# Properties predicted by machine learning for known or invented materials

1. Sc3Pd8Zn in R3m: ML-DFT-r2SCAN plasma frequency 3.4 eV
2. YPO4 in I4_1/amd, magnesium substitutional on yttrium (Mg_Y): ML-DFT-HSE06 (remark: further charges may be stable) (0/1-) CTL above the VBM 0.6 eV
3. YAu deposited on c-BN(001): ML-r2SCAN with HSE06 band edges (remark: this method failed a lab check) Φ_Bn 3.3 eV
4. TlLaSiS4 in Pm: ML-r2SCAN+rVV10 effective mass of electrons 1.4 m_e
5. AlSb/AlSb heterojunction, strained to InP (001): ML-HSE06 with spin–orbit coupling (remark: this method failed a lab check) valence-band edge of the first layer above that of the second layer 0.0 eV
6. amorphous Al71Si16La13 oxide: ML-DFT-HSE06 (remark: a learned potential made the glass) estimated bandgap energy with band tails included 5.4 eV
7. LaCo3(RbO4)3 in Imma, at a temperature of 300 K: ML-r2SCAN+U lattice contribution to thermal conductivity in the isotopically pure limit 1.5 W/m·K
8. P6/mmm LaCu2(0001) on P63/mmc Mg(0001): ML-r2SCAN+rVV10 (remark: this method failed a lab check) work of separation W_sep 2.1 J m⁻²
9. CaMg10FeO12 in P-1: ML-r2SCAN+U G-modulus 112 GPa
10. tetragonal WSi2(001)/tetragonal AgGaS2(101) contact: ML-r2SCAN+rVV10 with HSE06 band edges (remark: this method failed a lab check) Φ_Bn 0.8 eV
11. MgIn on InP(001): ML-DFT-r2SCAN γ_int 0.2 J m⁻²
12. Sc2La2IrTa6 in P4/mmm: ML-DFT-r2SCAN plasma frequency 3.5 eV
13. ZnP2 in P21/c, Si on P's site: an ML model of the study of a defect (r2SCAN, against HSE06's band edges) (remark: further charges may be stable) defect formation energy for a midgap Fermi level, minimized over the allowed atomic chemical potentials 1.3 eV
14. ZrIr3Tc4 in P6_3/m, (10-10) facet: an ML model of the study of adsorption in HSE06+D4 (starting from r2SCAN's structures) HSE06+D4 adsorption energy of sulfur -3.2 eV
15. cubic RuAl(111) on cubic BaS(100): ML-r2SCAN+rVV10 (remark: this method failed a lab check) work of separation W_sep 1.6 J m⁻²
16. Pnma SrTa2O6(100) on P42/mnm GeO2(101): ML-r2SCAN+rVV10 with HSE06 band edges valence-band edge of SrTa2O6 above that of GeO2 -1.1 eV
17. Fr2NbAtBr5 in I4mm: ML-r2SCAN+rVV10 ΔH_f -1.5 eV atom⁻¹
18. Hf4TaN5 in I4/m: ML-r2SCAN, quasi-harmonic to first order average linear CTE at 300 K (r2SCAN) 7 ppm/°C
19. amorphous In46Ga29Zn18Hf7 oxide: ML-r2SCAN+rVV10 (remark: a learned potential made the glass) Young modulus 109 GPa
20. In4Te3 in R-3m: ML-vdW-DF-cx ΔH_f -0.2 eV atom⁻¹
21. NbAl2V3Co6 in Fm-3m: ML-DFT-r2SCAN plasma frequency 2.8 eV
22. YRuP in P312: ML-DFT-r2SCAN plasma frequency 1.9 eV
23. Nd2MgGe2 in P4/mbm, (100) surface: ML-DFT-r2SCAN surface formation energy 1.2 J m⁻²
24. Fe2CuPtO6 in Pc: ML-DFT-r2SCAN m_h* 5 m_e